Predictions of a model fitted to DFT for real and hypothetical materials.

CuBr (100) (F-43m)/Ta3N5 (110) (Cmcm) heterojunction; ML-r2SCAN+rVV10 with HSE06 band edges; valence band offset (CuBr relative to Ta3N5) 1.1 eV
BaCu2S2 (P-3m1), N_S; ML-r2SCAN+rVV10 with HSE06 band edges (remark: further charges may be stable); (0/−1) thermodynamic transition level above the valence band edge 0.4 eV
a-B0.54Zr0.21K0.15Al0.1O1.455; ML-r2SCAN (remark: a learned potential made the glass); dielectric constant κ (static) 8
a-Si0.65Sc0.29Y0.06OxNy (N/(N+O) = 0.21); an ML model of a learned potential; mass per unit volume 3.0 g/cm^3
NbSn4 (101) surface (I4/mmm); ML-r2SCAN+rVV10; work function Φ 4.3 eV
C13H13ClRbN2O2 (P-1); ML-r2SCAN+rVV10; estimated band gap 2.5 eV
thallium tetrafluoroberyllate (Pnma), S_F; ML-HSE06 (remark: further charges may be stable); (0/−1) thermodynamic transition level above the valence band edge 2.1 eV
Ba5Sb2O2 (Pnma); ML-HSE06; enthalpy of formation -1.8 eV atom⁻¹
MnMo2I4 (Fd-3m); ML-r2SCAN+U; estimated band gap 2.2 eV
TmN (100) (Fm-3m) on a SrS (100) (Fm-3m) substrate; ML-r2SCAN+rVV10 (remark: this method failed a lab check); interfacial work of separation 0.6 J/m²
columbium (Im-3m), cobalt dissolved at low concentration; ML-r2SCAN; solution energy relative to the elemental solute 0.3 eV
Y2FeAl6 (Cmmm); ML-r2SCAN; bulk modulus B 84 GPa
Sr3Mg3Ti3Te4Se8 (P-43m), Sr on Te's site; ML-r2SCAN+rVV10 with HSE06 band edges (remark: further charges may be stable); (0/−1) thermodynamic transition level above the valence band edge 1.8 eV
Hf2SnC (P63/mmc), (0001) surface; ML-r2SCAN; ΔE_CH3* (r2SCAN) -0.8 eV
Ac3FeAl2O9 (C2/m), neutral V_O, O-rich conditions; ML-r2SCAN+U; formation enthalpy 5.2 eV
CsH3PO3F (P2_1/c); ML-r2SCAN; ε(0) 5.4